Learned estimates of DFT results for possibly hypothetical materials (not first-principles results).

Hf<sub>6</sub>Sc<sub>4</sub>V (space group #227), v<sub>V</sub><sup>0</sup> center, V-rich chemical potentials; ML-r²SCAN; formation energy 1.47 eV
Al<sub>8</sub>As<sub>7</sub>P (space group #216), V<sub>As</sub><sup>0</sup> center, As-rich chemical potentials; ML-r²SCAN; formation energy 4.51 eV
Sr<sub>2</sub>Ti<sub>11</sub>O<sub>24</sub> (space group #1), V<sub>O</sub><sup>0</sup> center, O-rich chemical potentials; ML-r²SCAN; formation energy 4.61 eV
Mg<sub>7</sub>Hg<sub>8</sub>AlO<sub>16</sub> (space group #12), V<sub>O</sub><sup>0</sup> center, O-rich chemical potentials; ML-r²SCAN; formation energy 2.22 eV
PdSb (space group P63/mmc), neutral Pd vacancy, Pd-rich; ML-r²SCAN; formation energy 0.99 eV
Y<sub>2</sub>TcO<sub>6</sub> (space group #19), V<sub>O</sub><sup>0</sup> center, O-rich chemical potentials; ML-r²SCAN; formation energy 2.74 eV
LaZr<sub>2</sub>Zn (space group #99), V<sub>Zr</sub><sup>0</sup> center, Zr-rich chemical potentials; ML-r²SCAN; formation energy 1.88 eV
FeCoB<sub>4</sub> (space group #26), V<sub>B</sub><sup>0</sup> center, B-rich chemical potentials; ML-r²SCAN; formation energy 0.25 eV
Ca<sub>9</sub>GaCoTeO<sub>12</sub> (space group #102), V<sub>O</sub><sup>0</sup> center, O-rich chemical potentials; ML-r2SCAN+U; formation energy 3.47 eV
KNbTeO6 (space group P312), neutral O vacancy, O-rich; ML-HSE06; formation energy 2.04 eV
CaTeO4 (space group P21/c), neutral O vacancy, O-rich; ML-r2SCAN+rVV10; formation energy 2.13 eV
LaOF (space group P4/nmm), neutral La vacancy, La-rich; ML-r²SCAN; formation energy 13.24 eV
Zr<sub>4</sub>Co<sub>4</sub>Si<sub>7</sub> (space group #139), V<sub>Co</sub><sup>0</sup> center, Co-rich chemical potentials; ML-r²SCAN; formation energy 1.92 eV
Pd<sub>2</sub>Sn (space group #189), V<sub>Pd</sub><sup>0</sup> center, Pd-rich chemical potentials; ML-r²SCAN; formation energy 0.90 eV
K<sub>4</sub>Nb<sub>2</sub>Ni<sub>3</sub>O<sub>10</sub> (space group #15), V<sub>O</sub><sup>0</sup> center, O-rich chemical potentials; ML-r2SCAN+U; formation energy 5.28 eV
PtTcO3 (space group R-3c), neutral O vacancy, O-rich; ML-r²SCAN; formation energy 3.58 eV